Estimated by a model fitted to DFT

1. Pmn21 WTe2(001) on Fm-3m Rb2PbCl6(111): ML-estimated r²SCAN+rVV10 (remark: this method failed a lab check: work of separation) work of separation 0.26 J/m²
2. Fd-3m MgCu2(110) on R-3m Y2C(10-14): ML-estimated r²SCAN+rVV10 work of separation 2.53 J/m²
3. fcc Al(100)/tetragonal AgYTe2(101): ML-estimated r²SCAN+rVV10 (remark: this method failed a lab check: work of separation) work of separation 0.84 J/m²
4. cubic LaSb(100)/cubic SiC2N4(100): ML-estimated r²SCAN+rVV10 (remark: this method failed a lab check: work of separation) work of separation 0.92 J/m²
5. film of Ag(001) on CuAl2-type Ta2Si(112): ML-estimated r²SCAN+rVV10 (remark: this method has passed no lab check, and failed one on pairs that react) work of separation 2.64 J/m²
6. orthorhombic Ca3AsN(110)/fluorite CaF2(111): ML-estimated r²SCAN+rVV10 work of separation 0.5 J/m²
7. film of RuAl(110) on scheelite-type HfGeO4(001): ML-estimated r²SCAN+rVV10 (remark: this method failed a lab check: a work of adhesion's change between two substrates) work of separation 1.55 J/m²
8. Pm-3m MgPd(110) on Fm-3m NaF(100): ML-estimated r²SCAN+rVV10 (remark: this method failed a lab check: work of separation) work of separation 0.43 J/m²